Estimates, from a fitted model

ML-estimated band gap energy [eV]
ScInSeO2 2.06
Tb2.4Fe0.6Mg0.5SiS7 1.78
Ge0.8Si0.2O2 5.52
SnK2S6 2.43
B5Sr2IO9 5.26
CrSiS3 (No. 148) 1.62
BaHg3S4 1.87
K4Ti3Te14 0.73
K2NaGdI6 3.29
Ga2BAs0.03P2.97O12 6.82
Zn0.986Te0.755Sb0.2564Bi0.0026 1.53
Ta0.95Nb0.05RbSe2O7 4.34
ZrIn4Se8 1.31
NaSc2HO3 4.72
Sr2CaW3Se3S6 1.21
InCu0.94Ag0.06S2 1.46